Approximate values from a learned model for real and hypothetical materials (not calculations)

With ML-r2SCAN+rVV10 with HSE06 band edges, we obtain for Al5C3N (0001) grown on perovskite CaSnO3 (001) a barrier height for holes going from the film to the substrate of 2.80 eV. With ML-r2SCAN+rVV10 with HSE06 band edges, we obtain for TiPtGe (100) grown on InAs (100) a barrier height for holes going from the film to the substrate of 0.17 eV. With ML-r2SCAN+rVV10 with HSE06 band edges, we obtain for P2/c InTaO4(010) on Pbcn AlTaO4(010) a barrier height for holes going from the film to the substrate of -0.45 eV. With ML-r2SCAN+rVV10 with HSE06 band edges, we obtain for Fm-3m AgCl(110) on C2221 BaNb2O6(010) a barrier height for holes going from the film to the substrate of 1.55 eV. With ML-r2SCAN+rVV10 with HSE06 band edges, we obtain for Fm-3m Rb2PbCl6(110) on Pm-3m BaSnO3(100) a barrier height for holes going from the film to the substrate of -1.08 eV. Calculations on F-43m ZnSe(110) on P-43m Cu3TaTe4(110) with ML-r2SCAN+rVV10 with HSE06 band edges yield a barrier height for holes going from the film to the substrate of -1.07 eV. Calculations on KPrS2 (0001) grown on InP (100), lattice match 2 with ML-r2SCAN+rVV10 with HSE06 band edges (remark: 4f levels left out) yield a barrier height for holes going from the film to the substrate of -0.90 eV. Calculations on CoO (100) grown on orthorhombic BaTiO3 (100) with ML-r2SCAN+rVV10 with HSE06 band edges yield a barrier height for holes going from the film to the substrate of 1.71 eV. With ML-r2SCAN+rVV10 with HSE06 band edges, we obtain for Cu2MgSiSe4 (010) grown on LiCl (100) a barrier height for holes going from the film to the substrate of 2.60 eV. With ML-r2SCAN+rVV10 with HSE06 band edges, we obtain for YScO3 (100) grown on TeO2 (100) a barrier height for holes going from the film to the substrate of -0.33 eV. With ML-r2SCAN+rVV10 with HSE06 band edges, we obtain for R-3m Bi2Te2Se(0001) on P3221 SiO2(01-11), fit 3 a barrier height for holes going from the film to the substrate of 3.64 eV. Calculations on LiBr (110) grown on AgGaSe2 (110) with ML-r2SCAN+rVV10 with HSE06 band edges yield a barrier height for holes going from the film to the substrate of -1.96 eV. Calculations on Ia-3 Y2O3(110) on Fm-3m Rb2S(110) with ML-r2SCAN+rVV10 with HSE06 band edges yield a barrier height for holes going from the film to the substrate of -1.54 eV. With ML-r2SCAN+rVV10 with HSE06 band edges, we obtain for 4H SiC (11-20) grown on Bi2Te3 (0001) a barrier height for holes going from the film to the substrate of -0.35 eV. With ML-r2SCAN+rVV10 with HSE06 band edges, we obtain for AgBr (111) grown on hexagonal CdSe (10-10) a barrier height for holes going from the film to the substrate of -0.01 eV. Calculations on Zn2SnO4 (100) [spinel (110)] grown on LiI (110), lattice match 2 with ML-r2SCAN+rVV10 with HSE06 band edges yield a barrier height for holes going from the film to the substrate of -1.50 eV. Calculations on SrHfO3 (010) grown on CaAl4O7 (100) with ML-r2SCAN+rVV10 with HSE06 band edges yield a barrier height for holes going from the film to the substrate of 0.25 eV. Calculations on TlSe (110) grown on Bi2Te3 (0001) with ML-r2SCAN+rVV10 with HSE06 band edges yield a barrier height for holes going from the film to the substrate of 0.79 eV. With ML-r2SCAN+rVV10 with HSE06 band edges, we obtain for orthorhombic BaTiO3 (100) grown on Bi2SiO5 (100) a barrier height for holes going from the film to the substrate of 0.07 eV. With ML-r2SCAN+rVV10 with HSE06 band edges, we obtain for P42/mnm FeGa3(101) on Cmce BaB2Se6(001) a barrier height for holes going from the film to the substrate of 1.02 eV. With ML-r2SCAN+rVV10 with HSE06 band edges, we obtain for Cu2GeSe3 (010) grown on SiS2 (010) a barrier height for holes going from the film to the substrate of 1.76 eV. With ML-r2SCAN+rVV10 with HSE06 band edges, we obtain for MgAl2C2 (0001) grown on TlCl (100) a barrier height for holes going from the film to the substrate of 1.46 eV. With ML-r2SCAN+rVV10 with HSE06 band edges, we obtain for P-3m1 Nd2O3(0001) on P42/mnm SnO2(100), fit 2 (remark: 4f levels left out) a barrier height for holes going from the film to the substrate of 0.88 eV. With ML-r2SCAN+rVV10 with HSE06 band edges, we obtain for InGaAs2 (001) [zincblende (100)] grown on Ca4P2O (101), lattice match 2 a barrier height for holes going from the film to the substrate of 0.49 eV. With ML-r2SCAN+rVV10 with HSE06 band edges, we obtain for KI (100) grown on Ag2ZnSiO4 (010) a barrier height for holes going from the film to the substrate of -0.12 eV. Calculations on RuIn3 (101) grown on RbAlF4 (001) with ML-r2SCAN+rVV10 with HSE06 band edges yield a barrier height for holes going from the film to the substrate of 4.66 eV. Calculations on KAs (001) grown on NaScO2 (0001), lattice match 2 with ML-r2SCAN+rVV10 with HSE06 band edges yield a barrier height for holes going from the film to the substrate of 2.74 eV. With ML-r2SCAN+rVV10 with HSE06 band edges, we obtain for ZrS3 (001) grown on 4H SiC (11-20) a barrier height for holes going from the film to the substrate of -0.48 eV. Calculations on CaNb2O6 (010) grown on monoclinic BiVO4 (010) with ML-r2SCAN+rVV10 with HSE06 band edges yield a barrier height for holes going from the film to the substrate of -0.95 eV. With ML-r2SCAN+rVV10 with HSE06 band edges, we obtain for LaGaO3 (100) grown on TiNb3O6 (10-11) a barrier height for holes going from the film to the substrate of -2.81 eV. Calculations on Cs2SnCl6 (111) grown on tetragonal GeO2 (101) with ML-r2SCAN+rVV10 with HSE06 band edges yield a barrier height for holes going from the film to the substrate of 0.41 eV. With ML-r2SCAN+rVV10 with HSE06 band edges, we obtain for AgScSe2 (0001) grown on NaH (100) a barrier height for holes going from the film to the substrate of 1.53 eV.